Estimated by a model fitted to DFT

B2 YbIn(100) on a wurtzite-stannite Cu2HgSiS4(010) substrate; ML-r2SCAN+rVV10 (remark: this method failed a lab check: work of separation); interface separation energy 1.71 J/m^2
hexagonal Mg(0001) on a rhombohedral TlBiS2(0001) substrate; ML-r2SCAN+rVV10 (remark: this method failed a lab check: work of separation); interface separation energy 0.27 J/m^2
Fm-3m ScS(100) on Pm-3m FeNi3(100); ML-r2SCAN+rVV10; interface separation energy 2.5 J/m^2
body-centered cubic Li(110) on a cubic TiCoSb(110) substrate; ML-r2SCAN+rVV10 (remark: this method failed a lab check: work of separation); interface separation energy 1.88 J/m^2